Estimates, from a fitted model

Columns: ML-estimated energy gap [eV]; ML-estimated formation enthalpy [eV/atom]; ML-estimated Debye temperature Θ_D [kelvin]
Cs0.1Tl0.9InS2 = 2.32 -0.67 175
Sb0.19Lu0.81SeI = 1.80 -1.44 150
Cs1 Ga1 I4 O12 = 4.10 -0.77 215
RbGa7Ge8 = 0.79 -0.10 276
Cr1 Mn1 O6 Sb1 = 1.58 -1.92 593
Ba2 Ga1 O6 V1 = 2.93 -2.85 379
In1.87Ga0.13HgSe4 = 1.42 -0.54 173
Cu3 K2 O4 = 1.58 -1.14 310
Ag1 Be3 P1 S6 = 3.06 -0.76 383
As2 In1 S6 Tl1 (P-1, triclinic) = 2.06 -0.32 187
NaAlS4 = 3.08 -0.97 300
Hg2.4Zn0.6PBrO4 = 3.13 -1.46 200
Tl3.5Rb0.5CdI6 = 2.69 -0.75 99.9
Na4Sm2Hf2Te9 = 1.06 -1.26 171
ZnSb1.94V0.06Cl2O3 = 2.92 -1.47 228
Ga0.878In0.122As0.33Sb0.67 (F-43m, cubic) = 0.61 -0.25 276
Be1 Cu2 O4 Sn1 = 1.57 -1.61 430
Os1 Si2 = 0.94 -0.39 492
Ag12 P4 S13 = 2.41 -0.24 161
Nb2 Rb3 Sb1 Se11 = 1.44 -0.81 158
Al1 Cs1 Te2 = 2.76 -1.01 115
Ge1 La1 N1 O2 = 3.69 -2.26 417
K0.9Rb0.1BrO3 = 5.20 -0.75 239
As2.55H5N0.45O10 = 4.86 -1.17 344